# Estimates from a network trained on simulations for real and hypothetical materials (not simulated directly)

We ran ML-DFT (r2SCAN) on tetragonal Mn₂Np₂O₇ [P4₂/ncm] and found that its static dielectric constant is 20.0. When monoclinic Ti₂GaIn₃O₁₀ [P2₁] is calculated with ML-r2SCAN+U, the static dielectric constant is 30.8. We ran ML-HSEsol on trigonal MgBaO₂ [P3₁21] and found that its static dielectric constant is 12.1. When MnGe2F8 [C2/m] is calculated with ML-r2SCAN and r2SCAN+rVV10, the static dielectric constant is 9.5. When orthorhombic Ga₂ZnB₂O₇ [Cmcm] is calculated with ML-DFT (r2SCAN), the static dielectric constant is 9.1. We ran ML-r2SCAN and r2SCAN+rVV10 on SrY2Se2Te2 [P-1] and found that its static dielectric constant is 13.6. When tetragonal ordered InAs₀.₂P₀.₈ [I-4] is calculated with ML-r2SCAN and r2SCAN+rVV10, the static dielectric constant is 13.0. When orthorhombic AlLa₃O₆ [Cmc2₁] is calculated with ML-r2SCAN and HSE06, the static dielectric constant is 17.1. We ran ML-DFT (r2SCAN) on triclinic W₂Tl₂O₇ [P-1] and found that its static dielectric constant is 18.6. When trigonal PtCrVF₁₀ [P-31m] is calculated with ML-r2SCAN+U and HSE06, the static dielectric constant is 5.67. We ran ML-r2SCAN+U and HSE06 on Mn3In2F8 [C2/m] and found that its static dielectric constant is 8.4. We ran ML-HSEsol on Ba2SbH [R-3m] and found that its static dielectric constant is 20.7. When hexagonal SnGa₄C₄ [P6₃mc] is calculated with ML-hybrid DFT (HSE06), the static dielectric constant is 16.7. When rhombohedral PtSr₄O₆ [R-3c] is calculated with ML-DFT (r2SCAN), the static dielectric constant is 14.0. When Ra3Cr2Co3Se8 [P-1] is calculated with ML-r2SCAN and r2SCAN+rVV10, the static dielectric constant is 15.4. We ran ML-PBEsol+U on monoclinic Mo₂Lu₅O₁₂ [C2/m] and found that its static dielectric constant is 17.5. When hexagonal TiS₂ [P6₃/mmc] is calculated with ML-r2SCAN and r2SCAN+rVV10, the static dielectric constant is 61.0. We ran ML-r2SCAN and HSE06 on rhombohedral AlInS₃ [R-3c] and found that its static dielectric constant is 15.8. We ran ML-DFT (r2SCAN) on triclinic Ca₃Rb₂Si₄Te₄O₂₄ [P-1] and found that its static dielectric constant is 8.5. When orthorhombic MgCu₂SiSe₂S₂ [Fmm2] is calculated with ML-DFT (r2SCAN), the static dielectric constant is 8.9. When triclinic MgH₂₀C₁₈N₄O₁₂ [P-1] is calculated with ML-r2SCAN+rVV10 and HSE06, the static dielectric constant is 4.33. We ran ML-DFT (r2SCAN) on Pd7SnO16 [P1] and found that its static dielectric constant is 15.0. When orthorhombic perovskite CoTbO₃ is calculated with ML-r2SCAN+U and HSE06, the static dielectric constant is 14.4. We ran ML-DFT (r2SCAN) on Li3YMn2Zr2N6 [Pc] and found that its static dielectric constant is 26.8.